| formula | symmetry | method | m_e* (DOS) [m_e] |
|---|---|---|---|
| RbSrNbO₄ | P2₁2₁2₁ | ML-r2SCAN | 1.6 |
| Ra₂CoF₆ | I4/mmm | ML-r²SCAN+U | 24 |
| RaAgAsS4 | I-4 | ML-r²SCAN+rVV10 | 2.1 |
| Nd3CaInS7 | P63 | ML-r2SCAN | 3 |
| RbSnTiCl6 | P312 | ML-r²SCAN+U+rVV10 | 10 |
| CsKSnO₃ | Cmcm | ML-r2SCAN | 0.4 |
| LaMn₃Se₃ | R-3 | ML-r2SCAN | 3 |
| C₁₂H₁₉AlO₃ | P-1 | ML-r²SCAN+rVV10 | 8 |
| Fr₂K₂NaYbSn₂F₁₂ | R3 | ML-r2SCAN | 20 |
| Na3K2IO6 | C2/m | ML-r2SCAN | 0.5 |
| RaZr(PO₄)₂ | C2/m | ML-r2SCAN | 3 |
| Li₂HoYTe₄ | P-3m1 | ML-r²SCAN+rVV10 | 1.1 |
| Mn(ClO₄)₂ | R-3 | ML-r²SCAN+rVV10 | 9 |
| AlV | R3m | ML-r²SCAN+rVV10 | 2.6 |
| O5H11B | P21/c | ML-r²SCAN+rVV10 | 0.7 |
| Si4Sn7GeSe16 | P21 | ML-r²SCAN+rVV10 | 1.5 |
| IrLaBr₇ | Pc | ML-r²SCAN+rVV10 | 7 |
| CoOsF₆ | R-3 | ML-r²SCAN+U | 17 |
| Ca2AlTePdF11 | Fm-3m | ML-r²SCAN+U | 11 |
| Ba₂NiH₄ | Pnma | ML-r2SCAN | 2.6 |
| ThTeO | P4/nmm | ML-r²SCAN+rVV10 | 0.5 |
| ordered Na₀.₅Rb₀.₅O₂ | C2/m | ML-r2SCAN | 6 |
| lithium zirconate | C2/c | ML-r2SCAN | 1.2 |
| NaBi₃S₂(PS₄)₂ | P1 | ML-r2SCAN | 1.9 |
| C₁₄H₁₀O₄Sn | P-1 | ML-r²SCAN+rVV10 | 5 |
| Er2Si2O7 | P21/c | ML-r2SCAN | 0.5 |
| Na₅TaO₄Cl₂ | Amm2 | ML-r²SCAN+rVV10 | 0.5 |
| (NH₄)₂ReBr₆ | Pmma | ML-r²SCAN+rVV10 | 3 |
| Ba₂OsO₅(OH) | Cm | ML-r2SCAN | 3 |
| Na5SbO5 | C2/m | ML-r2SCAN | 0.4 |
| Cd₂TcF₈ | C2/m | ML-r2SCAN | 9 |
| Ti₇RuO₁₆ | Immm | ML-r2SCAN | 4 |